crystal & space group & theory & ΔEf [eV/atom] \\
\hline
AgCdAlTe3 & I-42d & ML-r2SCAN+rVV10 & -0.43 \\
CeNa6O5 & Cmcm, orthorhombic & ML-r2SCAN & -2.03 \\